Estimates, from a fitted model

# ML-estimated thermal conductivity λ [W/(m K)]; ML-estimated Debye θ [K]
RuCu<sub>2</sub>O<sub>4</sub> = 4.63, 377
Ir<sub>4</sub>CeP<sub>12</sub> [No. 204] = 12.0, 448
Lu<sub>2</sub>Yb<sub>2</sub>Ce<sub>2</sub>Si<sub>6</sub>O<sub>21</sub> = 3.77, 474
Si<sub>3</sub>RhP<sub>4</sub> = 11.4, 543
Cd<sub>0.95</sub>Zn<sub>0.05</sub>Y<sub>2</sub>S<sub>4</sub> = 2.95, 266
CsAgS = 0.61, 131
WScNd<sub>3</sub>S<sub>9</sub> = 1.02, 285
Nd<sub>2</sub>CoSe<sub>4</sub>O<sub>12</sub> = 1.51, 300
Pb<sub>4</sub>Pt<sub>3</sub>Hf<sub>3</sub> = 2.57, 192
DyRbTeSe = 1.59, 194
NbCrSe<sub>2</sub> = 2.47, 271
In<sub>3</sub>As<sub>2.5</sub>P<sub>0.5</sub> = 10.2, 249
K<sub>3</sub>Al<sub>13</sub>S<sub>21</sub> = 2.08, 305
ScB6 = 51, 813
Sn<sub>6</sub>Cd<sub>17</sub>Ho<sub>2</sub>Ge<sub>4</sub> = 4.26, 206
Zn<sub>3</sub>Si<sub>2</sub>S<sub>6</sub> = 2.92, 298